Estimates, from a fitted model

For each compound: ML-estimated Debye characteristic temperature [K]; ML-estimated hardness [GPa]; ML-estimated room-temperature thermal conductivity [W/(m K)]; ML-estimated mean atomic volume [Å³]; ML-estimated heat of formation [eV per atom]
Dy₀.₉₇Gd₀.₀₃: 181, 0.51, 7.9, 31.4, -0.05
Rh₂SnCe₂: 204, 4.39, 7.6, 22.4, -0.84
GePd₃Co: 293, 3.81, 9.9, 13.91, -0.33
In₂NbSb₂: 200, 2.97, 8.6, 24.7, -0.21
AlScSrGeO₆ (C2): 541, 9.9, 2.97, 12.22, -3.17
Ni₅GeN: 382, 5.3, 20.4, 10.76, -0.17
Pr₀.₉Ce₀.₁S₀.₇₉Bi₁.₉₈ (P4/nmm): 172, 1.66, 7.9, 28.8, -1.10
PbMn₂: 194, 2.22, 6.3, 18.24, 0.09
Gd1.95Y0.05Si2O7: 455, 8.4, 2.52, 12.43, -3.55
Fe₃Zr₂Si: 439, 11.5, 12.8, 14.58, -0.55
Zr₂PNi₆: 380, 8.2, 10.6, 12.82, -0.66
Au₀.₆Pd₀.₄Te₂: 181, 1.58, 1.39, 26.2, -0.15
Sn₉Co₂Sr: 227, 2.95, 11.1, 23.6, -0.23
MnP₀.₂Sb₀.₈: 265, 2.89, 7.3, 19.32, -0.28
Mg₂SrP₂: 424, 4.94, 6.9, 23.2, -1.13
InHf₂Sb₃: 255, 3.49, 13.1, 24.0, -0.52